Yb₂SnRu₂ (ML-estimated electrical resistivity: 530 microhm-centimetres)
Li₃TaB₀.₀₇₁₄Ga₀.₀₀₄₆O₄.₁₁₅ (ML-estimated static dielectric constant: 13.5)
RbSiBr₅ (ML-estimated elastic constant C44: 7.6 GPa)
Li₀.₉Zn₀.₁Ge₁.₉₅Ga₀.₀₅N₃ (ML-estimated energy gap: 3.7 electron volts)